Estimates for ideal, clean interfaces

AuSn(10-10) [P6_3/mmc] deposited on CoAsS(120) [Pca2_1] by ML-predicted r2SCAN+rVV10 (remark: this method failed a lab check: work of separation) → work of separation W_sep 1.31 J/m^2